* ZrCa on amorphous SiO2: ML-r²SCAN (remark: a learned potential made the glass) work of separation with slabs frozen at the interface geometry 2.87 J/m^2
* Ta3Cu on amorphous HfO2 with 7 O/nm² between them: ML-r²SCAN (remark: a learned potential made the glass; this method failed a lab check) effective work function (EWF) 4.07 eV
* melt-quenched amorphous Ti30.3Ba4.5O65.2: ML-r2SCAN+rVV10 (remark: a learned potential made the glass) modulus of elasticity in tension 104 GPa
* amorphous Hf54Cu19Ga15Ta12 oxide: ML-r²SCAN (remark: a learned potential made the glass) static dielectric constant 17.8
* Ag2Zn3O4 [R-3m, rhombohedral], at T = 300 K: ML-r²SCAN lattice thermal conductivity κ_pure of isotopically pure material 8.6 W m-1 K-1
* ScAlO3 [Pnma], O migration by the vacancy mechanism, charge: -2, path: the easiest: ML-HSE06 on a learned potential's paths migration barrier E_m 0.80 eV
* PaNi3Mo28W2 (112) surface [P4/mmm, tetragonal]: ML-r²SCAN workfunction 4.32 eV
* PdSi (palladium monosilicide) [Pnma, orthorhombic], paired Pd-on-Si and Si-on-Pd antisites, charge: 0: ML-r²SCAN formation energy of a close antisite pair 1.85 eV